These calculated values have been blurred a little, so none is exact.

With exchange and correlation described by approximate HSE06 hybrid DFT, the E(5+/4+) - E_VBM for interstitial copper next to a substitutional carbon impurity at the oxygen site (Cu_i–C_O) in monoclinic hafnium dioxide (P2_1/c, monoclinic) (remark: C_O–Cu_i(+5) may not be converged; the host may rearrange around C_O–Cu_i(+4); a level of C_O–Cu_i may be missing) is 3.10 eV.
If you need the E(2+/0) - E_VBM for Ag on Cd's site next to P on Te's site in zinc-blende CdTe (F-43m) (remark: the host may rearrange around Ag_Cd–P_Te(0)), approximate r2SCAN meta-GGA gives about -0.32 eV.
In the case of a substitutional sulfur impurity at the nitrogen site next to a substitutional hafnium impurity at the aluminum site (SN–HfAl) in aluminum nitride, the E(+/0) - E_VBM from approximate HSE06 hybrid DFT is 4.77 eV.
Note on a missing silicon atom next to a substitutional fluorine impurity at the oxygen site (VSi–FO) in disilicon dinitride oxide (Cmc2_1, orthorhombic) (remark: F_O–v_Si(-3) may not be converged): E(2-/3-) - E_VBM with approximate HSE06 hybrid DFT is 3.36 eV.
We consider F on O's site next to Y on Hf's site in HfZrO4 (Pc, an ordered alloy), for which the approximate HSE06 hybrid DFT E(+/0) - E_VBM is about 0.24 eV.
Method: approximate HSE06 hybrid DFT; property: E(4+/2+) - E_VBM; structure: a substitutional tantalum impurity at the zirconium site next to a substitutional chlorine impurity at the oxygen site (TaZr–ClO) in baddeleyite (zirconium oxide); value: 0.40 eV.
Method: approximate HSE06 hybrid DFT; property: E(0/2-) - E_VBM; structure: a substitutional indium impurity at the hafnium site next to a substitutional aluminum impurity at the hafnium site (InHf–AlHf) in monoclinic hafnium dioxide (remark: the host may rearrange around Al_Hf–In_Hf(0)); value: about 1.53 eV.
Within the approximate r2SCAN meta-GGA approximation, the E(2+/+) - E_VBM for a substitutional phosphorus impurity at the silicon site next to a substitutional nitrogen impurity at the oxygen site (PSi–NO) in zircon (ZrSiO4) takes the value about 0.42 eV.
Here the E(+/-) - E_VBM for a native gallium interstitial next to a substitutional carbon impurity at the oxygen site (Ga_i–C_O) in beta-gallia (C2/m, monoclinic) (remark: at or just beyond a band edge in HSE06) is given by approximate r2SCAN meta-GGA as 3.90 eV.
What does approximate r2SCAN meta-GGA give for the E(0/2-) - E_VBM of gallium on the arsenic site next to arsenic on the gallium site (GaAs–AsGa) in gallium(III) arsenide? 1.27 eV.
For the E(0/-) - E_VBM of interstitial hydrogen next to a missing zinc atom (H_i–v_Zn) in zinc(II) oxide, approximate PBE0 yields 1.4 eV.
Note on an antimony substitutional next to a gold substitutional (SbSi–AuSi) in silicon (remark: at or just beyond a band edge in HSE06): E(-/2-) - E_VBM with approximate HSE06 hybrid DFT is about 1.3 eV.
